Output of a DFT surrogate for materials that may not exist:

LaScPt4Sn2 in P-6m2 | ML-r2SCAN | K0: 129 GPa